## CsNpO$_6$Th [C2/m, #12]
ML-r²SCAN results
E(VB) − E(VB−1) in the spin channel of the valence-band maximum: 0.21 eV

## PdCoLiO4 [Imma]
ML-r2SCAN+U+rVV10 results
E(VB) − E(VB−1) in the spin channel of the valence-band maximum: 0.01 eV

## Ca$_4$MoO$_6$ [R$\bar{3}$c, #167]
ML-r2SCAN+U results
E(VB) − E(VB−1) in the spin channel of the valence-band maximum: 0.00 eV

## O$_9$Ta$_2$V$_4$ [P2, #3]
ML-r²SCAN results
E(VB) − E(VB−1) in the spin channel of the valence-band maximum: 0.01 eV

## Co$_6$F$_{11}$O [R32, #155]
ML-r2SCAN+U results
E(VB) − E(VB−1) in the spin channel of the valence-band maximum: 0.02 eV

## In$_3$NiO$_6$ [C2/m, #12]
ML-r2SCAN+U results
E(VB) − E(VB−1) in the spin channel of the valence-band maximum: 0.33 eV

## Np6V3Fe3NiPtO28 [P-1]
ML-r2SCAN+U results
E(VB) − E(VB−1) in the spin channel of the valence-band maximum: 0.06 eV

## Gd$_2$MnO$_5$ [P2$_1$/c, #14]
ML-r²SCAN results
E(VB) − E(VB−1) in the spin channel of the valence-band maximum: 0.00 eV

## Ag2VCl4 [Cmmm]
ML-r2SCAN+U results
E(VB) − E(VB−1) in the spin channel of the valence-band maximum: 0.04 eV

## CuF$_8$Li$_5$ [R$\bar{3}$m, #166]
ML-r²SCAN results
E(VB) − E(VB−1) in the spin channel of the valence-band maximum: 0.00 eV

## GaLa$_2$MnS$_6$ [P2$_1$/c, #14]
ML-r²SCAN results
E(VB) − E(VB−1) in the spin channel of the valence-band maximum: 0.01 eV

## Ge4FeRe2O12 [C2/m]
ML-r2SCAN+U results
E(VB) − E(VB−1) in the spin channel of the valence-band maximum: 0.15 eV

## Fe3Sc2Si3O12 [Cc]
ML-r2SCAN+U results
E(VB) − E(VB−1) in the spin channel of the valence-band maximum: 0.00 eV

## AlF$_{14}$FeGe$_2$ [Cmcm, #63]
ML-r2SCAN+U results
E(VB) − E(VB−1) in the spin channel of the valence-band maximum: 0.01 eV

## MnO$_6$SeSr [C2, #5]
ML-r2SCAN+U results
E(VB) − E(VB−1) in the spin channel of the valence-band maximum: 0.08 eV

## V3Si2GeSb6O27 [P21/c]
ML-r2SCAN+U results
E(VB) − E(VB−1) in the spin channel of the valence-band maximum: 0.01 eV

## Sm14H28CuN2O12S2 [P-1]
ML-r2SCAN+rVV10 results
E(VB) − E(VB−1) in the spin channel of the valence-band maximum: 0.39 eV

## NiO$_8$Sn$_4$ [P2$_1$/c, #14]
ML-r2SCAN+U results
E(VB) − E(VB−1) in the spin channel of the valence-band maximum: 0.07 eV

## O$_8$P$_2$V$_3$ [Cmce, #64]
ML-r2SCAN+U results
E(VB) − E(VB−1) in the spin channel of the valence-band maximum: 0.00 eV

## BiF$_2$FeO$_2$ [C2/c, #15]
ML-r2SCAN+U results
E(VB) − E(VB−1) in the spin channel of the valence-band maximum: 0.08 eV

## Co$_2$Mn$_3$O$_9$ [Pn$\bar{3}$, #201]
ML-r2SCAN+U results
E(VB) − E(VB−1) in the spin channel of the valence-band maximum: 0.00 eV

## CoCuF$_4$ [Cmmm, #65]
ML-r2SCAN+U results
E(VB) − E(VB−1) in the spin channel of the valence-band maximum: 0.49 eV

## Cs$_2$F$_{12}$KV$_3$ [P$\bar{1}$, #2]
ML-r2SCAN+U results
E(VB) − E(VB−1) in the spin channel of the valence-band maximum: 0.01 eV

## Dy$_2$O$_7$Os$_2$ [R3m, #160]
ML-r²SCAN results
E(VB) − E(VB−1) in the spin channel of the valence-band maximum: 0.07 eV

## Sr2La2Cr3MoO12 [C2/m]
ML-r2SCAN+U results
E(VB) − E(VB−1) in the spin channel of the valence-band maximum: 0.25 eV

## InIrO$_5$Zr [C2/c, #15]
ML-r²SCAN results
E(VB) − E(VB−1) in the spin channel of the valence-band maximum: 0.06 eV

## RbCuNpCl6 [P-31c]
ML-r2SCAN+rVV10 results
E(VB) − E(VB−1) in the spin channel of the valence-band maximum: 0.00 eV

## Ca$_2$H$_{14}$Ir$_3$Li$_3$ [P$\bar{1}$, #2]
ML-r²SCAN results
E(VB) − E(VB−1) in the spin channel of the valence-band maximum: 0.04 eV

## BGd$_3$O$_3$Se$_3$ [P$\bar{1}$, #2]
ML-r²SCAN results
E(VB) − E(VB−1) in the spin channel of the valence-band maximum: 0.12 eV

## V6OF11 [P1]
ML-r2SCAN+U results
E(VB) − E(VB−1) in the spin channel of the valence-band maximum: 0.06 eV

## CsF$_6$KU [P312, #149]
ML-r2SCAN+U results
E(VB) − E(VB−1) in the spin channel of the valence-band maximum: 0.02 eV

## Br$_5$ClCs$_2$Ru [I4mm, #107]
ML-r2SCAN+rVV10 results
E(VB) − E(VB−1) in the spin channel of the valence-band maximum: 0.41 eV